Surrogate-model predictions

With ML-predicted r2SCAN+rVV10, we obtain for I-42d CuBSe2(101) on Pm-3m SrTiO3(100) a W$_{sep}$ of 0.68 J m⁻².
Calculations on TiO(001)/FeNi$_{3}$(100) with ML-predicted r2SCAN+rVV10 yield a W$_{sep}$ of 3.54 J m⁻².
With ML-predicted r2SCAN+rVV10, we obtain for the rutile-structured TiO$_{2}$(101)/Ga(010) interface (remark: this method failed a lab check: a work of adhesion's change between two substrates) a W$_{sep}$ of 0.9 J m⁻².
With ML-predicted r2SCAN+rVV10, we obtain for P6/mmm LaZn5(11-21) on Cmc21 Si2N2O(110) (remark: this method failed a lab check: work of separation) a W$_{sep}$ of 2.17 J m⁻².